Estimated by a model fitted to DFT

In(101) on a VIr$_3$(100) substrate; estimated r2SCAN+rVV10; ideal work of separation (W$_{sep}$) 3.62 J/m²
ZnIn$_2$Se$_4$(100) on a CaSe(100) substrate; estimated r2SCAN+rVV10; ideal work of separation (W$_{sep}$) 0.26 J/m²
HoS(100) on a ZnSnP$_2$(110) substrate; estimated r2SCAN+rVV10 (remark: this method failed a lab check: work of separation); ideal work of separation (W$_{sep}$) 1.22 J/m²
Cmc21 Al4CO4(110) on P63mc BeO(0001)A; estimated r2SCAN+rVV10; ideal work of separation (W$_{sep}$) 1.74 J/m²
Cmcm NiB(010) on F-43m TiPtSn(100); estimated r2SCAN+rVV10 (remark: this method failed a lab check: work of separation); ideal work of separation (W$_{sep}$) 2.36 J/m²
Ba(110) on VSi2(0001) (C40 structure); estimated r2SCAN+rVV10 (remark: this method has passed no lab check, and failed one on pairs that react); separation work 1.82 J/m²
ZrRh$_3$(100) on an AgI(110) substrate; estimated r2SCAN+rVV10 (remark: this method failed a lab check: work of separation); ideal work of separation (W$_{sep}$) 1.71 J/m²
Pnma NiSi(001) on P63/mmc Tm(10-11); estimated r2SCAN+rVV10; ideal work of separation (W$_{sep}$) 3.75 J/m²
Cu$_2$ZnSnS$_4$(100) on a Bi$_2$SiO$_5$(100) substrate; estimated r2SCAN+rVV10; ideal work of separation (W$_{sep}$) 1.09 J/m²
NdPt$_2$(100) on a NbP(001) substrate; estimated r2SCAN+rVV10; ideal work of separation (W$_{sep}$) 3.67 J/m²
ZrN(100) on an Ag(100) substrate; estimated r2SCAN+rVV10; ideal work of separation (W$_{sep}$) 1.65 J/m²
La(001)/rutile-structured GeO$_2$(101); estimated r2SCAN+rVV10 (remark: this method failed a lab check: a work of adhesion's change between two substrates); separation work 3.83 J/m²